ML estimates:

We ran ML-DFT-PBEsol on orthorhombic BeFe (Cmcm) and found that its bulk modulus is 183 GPa. When melt-quenched amorphous In0.75Zn0.19Ge0.06O1.435 is calculated with ML-DFT (r2SCAN) (remark: a learned potential made the glass), the static k value is 15.3. We ran ML-DFT (r2SCAN) on monoclinic GaLiS3Zn (Cm) and found that its orientation-averaged linear expansion coefficient α(300 K) is 8.5 ppm/°C. We ran ML-DFT (r2SCAN) on melt-quenched amorphous Si0.48Sc0.35Al0.17O1.74 (remark: a learned potential made the glass) and found that its energy of formation (E_form) is -3.20 eV per atom. We ran ML-hybrid DFT (HSE06) on triclinic C24H16Cu2FeF4N8 (P-1) and found that its predicted energy gap is 2.90 eV. We ran ML-DFT (r2SCAN) on SiPd8Pt2 (C2/m) and found that its predicted energy gap is 0.00 eV. We ran ML-r²SCAN and r²SCAN+rVV10 on trigonal BeMgS2 (P3m1) and found that its low-frequency dielectric constant is 7.4. We ran ML-DFT (r2SCAN) on hexagonal Ir2NiPd2PtSn16 (P-6m2) and found that its bulk modulus is 92 GPa. We ran ML-r²SCAN+rVV10 on amorphous Zr45Lu40Hf15 oxide (remark: a learned potential made the glass) and found that its modulus of elasticity is 133 GPa. When orthorhombic CaO6SnZr2 (Pmn21) is calculated with ML-r²SCAN+rVV10, the predicted energy gap is 2.73 eV. We ran ML-r²SCAN+rVV10 with HSE06 band edges on bcc W (110) on top of KBrO3 (11-20) (remark: this method failed a lab check) and found that its Schottky barrier height for electrons is 2.00 eV. When the (112) surface of FeVO4 (Cmcm) (from the bulk band edges) is calculated with ML-r²SCAN+U, the valence band maximum below the vacuum level is 8.16 eV. When melt-quenched amorphous Al0.41Ba0.37Si0.22O1.425 is calculated with ML-r²SCAN+rVV10 (remark: a learned potential made the glass), the formation energy relative to the pure elements is -3.23 eV per atom. We ran ML-RPBE on a (010)-oriented orthorhombic Ga5Pt6Re surface (Cmmm) and found that its Ead of H using RPBE is -0.19 eV. We ran ML-r²SCAN with HSE06 band edges on C on O's site in TmV3Bi3W2AuO20 (P2/c) (remark: further charges may be stable; 4f levels left out) and found that its acceptor level (0/-) above Ev is 1.38 eV. When a (100)-oriented tetragonal Au7Bi16PtSnY7 surface (P4/nmm) is calculated with ML-r²SCAN+rVV10, the workfunction is 4.19 eV. When tetragonal K2MnSnTe4 (I-42m) is calculated with ML-r²SCAN and r²SCAN+rVV10, the electronic dielectric constant is 6.85. We ran ML-r²SCAN+rVV10 on a LuPd (111)/BP (110) junction (remark: this method failed a lab check) and found that its work of separation is 2.47 J/m2. We ran ML-DFT (r2SCAN) on Ba in Cu at 400 K and found that its free energy of grain boundary segregation is -2.33 eV. We ran ML-r²SCAN+rVV10 on melt-quenched amorphous Hf0.78La0.16Al0.06OxNy (N/(N+O) = 0.43) (remark: a learned potential made the glass) and found that its formation energy relative to the pure elements is -2.82 eV per atom. When a-SiO2/a-HfO2 (oxide layer: 50% Ge + 50% Be) is calculated with ML-DFT (r2SCAN) (remark: a learned potential made the glass; this method failed a lab check; the HfO2 is largely crystalline), the Vt shift is 0.085 V. When P3121 BiPO4(0001) on P-4m2 InGaP2(001) [zincblende (100)] is calculated with ML-r²SCAN+rVV10 with HSE06 band edges, the Ev(BiPO4) - Ev(InGaP2) is -2.50 eV. When Al0.5625Ga0.4375As0.1875Sb0.8125/Al0.625Ga0.375As0.1875Sb0.8125 on InAs(001) is calculated with ML-HSE06 with spin–orbit coupling (remark: this method failed a lab check), the Ec(Al0.625Ga0.375As0.1875Sb0.8125) - Ec(Al0.5625Ga0.4375As0.1875Sb0.8125) is 0.04 eV. We ran ML-DFT (r2SCAN) on RuTa on amorphous SiO2 (remark: a learned potential made the glass) and found that its unrelaxed work of separation is 1.72 J/m2. We ran ML-hybrid DFT (HSE06) on orthorhombic F10Ra3Zr (Pmn21) and found that its electronic dielectric constant is 2.41. We ran ML-r²SCAN+rVV10 with HSE06 band edges on Re (0001) in contact with La2SiO5 (−101) and found that its Schottky barrier height for electrons is 2.61 eV. We ran ML-HSE06 with spin–orbit coupling on GaAsSb (75% Sb)/InAsP (31.25% P) on a (001) InP substrate (remark: this method failed a lab check) and found that its Ec(InAs0.6875P0.3125) - Ec(GaAs0.25Sb0.75) is -0.64 eV. When the (101) surface of Lu2Mo3 (P21/m) is calculated with ML-DFT (r2SCAN), the workfunction is 3.17 eV. When monoclinic AuLa8Sc2 (C2/m) is calculated with ML-DFT (r2SCAN), the bulk modulus is 30.8 GPa. When trigonal Se7Te2Zn9 (P3121) is calculated with ML-HSEsol, the low-frequency dielectric constant is 10.0. When rhombohedral Cr2Ni2O11SbTl (R3) is calculated with ML-r²SCAN+U, the predicted energy gap is 2.12 eV. We ran ML-HSE06 with spin–orbit coupling on InGaAs (43.75% In)/In0.0625Al0.6875Ga0.25Sb on a (001) GaP0.3125Sb0.6875 substrate (remark: this method failed a lab check) and found that its Ec(In0.0625Al0.6875Ga0.25Sb) - Ec(In0.4375Ga0.5625As) is 0.89 eV.